| crystal | symmetry | system | functional | remark | result |
|---|---|---|---|---|---|
| glassy Zn-Se-As (35 at.% Se and 23 at.% As, balance Zn) | - | - | ML-r²SCAN with HSE06's shift | a learned potential made the glass; this method failed a lab check | predicted Tauc bandgap E_g 1.69 eV |
| LiCuIrO₄ | Imma | (101)-oriented surface | ML-DFT (r2SCAN) | - | DFT-r2SCAN NH₃ adsorption energy -1.53 eV |
| YScGaSiIr | P-62m | - | ML-DFT (r2SCAN) | - | E_f -0.96 eV/atom |
| double-layer NbSnTe₄ | - | - | ML-r²SCAN+rVV10 | this method failed a lab check | interlayer separation energy 0.348 J/m² |